Machine-learning estimates, not calculations

When Ir (111) on top of scheelite-type SrMoO4 (112) is calculated with ML-estimated r2SCAN+rVV10 (remark: this method failed a lab check: a work of adhesion's change between two substrates), the work of separation is 0.82 J/m2.
We ran ML-estimated r2SCAN+rVV10 on Nb(110) on N-ended TaN(11−21) (ε-TaN structure) (remark: this method has passed no lab check, and failed one on pairs that react) and found that its work of separation is 3.98 J/m2.
We ran ML-estimated r2SCAN+rVV10 on Pnnm CrB4 (101) with a Cmcm TiSi2 (010) overlayer and found that its work of separation is 3.51 J/m2.
When Pmmn CuTe (001) with a P4/mbm Hf3Si2 (111) overlayer is calculated with ML-estimated r2SCAN+rVV10, the work of separation is 1.81 J/m2.
When I-4 Ni3P (100) with a P63/mmc Zr (10-11) overlayer is calculated with ML-estimated r2SCAN+rVV10, the work of separation is 4.57 J/m2.
When Pm-3n Nb3Pt (100) with a Fm-3m YP (100) overlayer is calculated with ML-estimated r2SCAN+rVV10, the work of separation is 2.54 J/m2.
We ran ML-estimated r2SCAN+rVV10 on Pmmn RuB2(001) on Cmcm Hf3AlN(001) and found that its work of separation is 4.04 J/m2.
We ran ML-estimated r2SCAN+rVV10 on Pm-3n Nb3Ge (100) with a P63/mmc Cr2AlC (0001) overlayer and found that its work of separation is 4.54 J/m2.
We ran ML-estimated r2SCAN+rVV10 on P6/mmm ZrB2 (11-20) with a P-3m1 Ta2C (01-11) overlayer and found that its work of separation is 4.52 J/m2.
When P42/nmc ZrO2 (101) with a P63/mmc Mg (10-10) overlayer is calculated with ML-estimated r2SCAN+rVV10 (remark: this method failed a lab check: work of separation), the work of separation is 0.91 J/m2.
When R-3c IrF3 (0001) with a Cmcm CsCuO (110) overlayer is calculated with ML-estimated r2SCAN+rVV10, the work of separation is 1.3 J/m2.
We ran ML-estimated r2SCAN+rVV10 on Pm-3m KZnF3 (110) with a P63/mmc SrIn2P2 (10-10) overlayer and found that its work of separation is 0.42 J/m2.
We ran ML-estimated r2SCAN+rVV10 on P3121 Te (10-10) with a Fm-3m Al (110) overlayer (remark: this method failed a lab check: work of separation) and found that its work of separation is 0.94 J/m2.
We ran ML-estimated r2SCAN+rVV10 on La (111) on top of B-terminated CuAl2-type W2B (001) (remark: this method has passed no lab check, and failed one on pairs that react) and found that its work of separation is 3.06 J/m2.
We ran ML-estimated r2SCAN+rVV10 on Fm-3m Na2S (110) with a Fm-3m NiSi2 (110) overlayer (remark: this method failed a lab check: work of separation) and found that its work of separation is 0.59 J/m2.
When Pm-3m LaZn(100) on I4/mcm Ni2B(211) is calculated with ML-estimated r2SCAN+rVV10, the work of separation is 3.61 J/m2.